Surrogate-model predictions

| crystal | method | work of separation [J m-2] |
|---|---|---|
| Se(10$\bar{1}$0)/MnTe(10$\bar{1}$2) junction | ML-predicted r²SCAN+rVV10 | 0.61 |